A fitted model's guesses for materials that may not exist

ML-r2SCAN+rVV10 run on amorphous W71Sr22Y7 oxide (remark: a learned potential made the glass) finished: E_form = -2.58 eV/atom
ML-r2SCAN+rVV10 run on amorphous SiN0.075 (density 2.399 g/cm³) (remark: a learned potential made the glass) finished: E_form = 0.15 eV/atom